Rough figures, taken from calculations and perturbed at random

When a single S atom replacing O with the O monovacancy as its nearest neighbour in monoclinic HfO2 is calculated with approximate HSE06 (remark: a level of S_O–v_O may be missing), the pair binding energy at total charge +4 is 0.76 eV.

When He_int, q = 0 in GaP [F-43m] (zinc-blende) is calculated with approximate HSE06, the rate-limiting migration barrier (in all three dimensions) is 0.45 eV.

When vacancy-assisted Te on Si sites (with V_Si) in charge state -2 in SiC (4H) is calculated with approximate r2SCAN, the migration barrier (within the (0 0 1) plane) is 4.06 eV.

When substitutional As on the Si sublattice next to interstitial O in α-quartz SiO2 is calculated with approximate HSE06, the +1/0 charge-state transition energy above the VBM is 2.25 eV.

We ran approximate HSE06 on the nearest-neighbour configuration of a single Zr vacancy and Si occupying one Hf site in Hf0.5Zr0.5O2 in hafnia's polar orthorhombic form, with Hf and Zr in alternate (001) planes (remark: the host may rearrange around Si_Hf–v_Zr(-1); Si_Hf–v_Zr can rearrange into a lower defect; the host may rearrange around v_Zr(-1); v_Zr can rearrange into a lower defect) and found that its fixed-charge binding energy for Si_Hf(0) + v_Zr(-1) → Si_Hf–v_Zr(-1) is 1.21 eV.

When substitutional Si on the Al site next to C at a site normally held by O in α-Al2O3 [R-3c] is calculated with approximate HSE06, the +2/+1 level relative to the VBM is 2.4 eV.

We ran approximate HSE06 on a complex of a Si_Ga substitution and a V_N vacancy in wurtzite GaN [P63mc] (remark: Si_Ga–v_N(+4) may not be converged) and found that its thermodynamic +4/+2 level above the valence band is 0.76 eV.

When the +3 state of the interstitial Mn atom in Ga2O3 (β-phase, unpaired electrons: 4) is calculated with approximate r2SCAN, the kinetic barrier to long-range diffusion (along [0 1 0]) is 0.58 eV.

We ran approximate HSE06 on the first-neighbour pair formed by an empty N lattice site and Li at a site normally held by Al in wurtzite AlN [P63mc] and found that its ε(-1/-2) measured down from the conduction band edge is 0.04 eV.

When a vacant O site immediately neighbouring substitutional Cl on the O site in monoclinic ZrO2 [P21/c] is calculated with approximate HSE06, the +1/0 thermodynamic level (from VBM) is 4.33 eV.

When the nearest-neighbour pair of one H atom in an interstitial position and the N monovacancy in cubic BN is calculated with approximate HSE06 (remark: the atom fills the vacancy; v_N–H_i can rearrange into a lower defect; v_N can rearrange into a lower defect), the energy released by the reaction v_N(+1) + H_i(+1) → v_N–H_i(+2) is 2.86 eV.